Estimated by a model fitted to DFT

indium phosphide (InP), N substitutional on P next to a Sn substitutional on In by surrogate HSE06 → binding energy for Fermi energy at mid-gap (energy released on pairing) -0.08 eV
cubic scandium oxide (space group Ia-3), Mg substitutional on Sc next to a Sc-site vacancy by ML-estimated HSE06 → binding energy for Fermi energy at the conduction band edge (energy released on pairing) -0.64 eV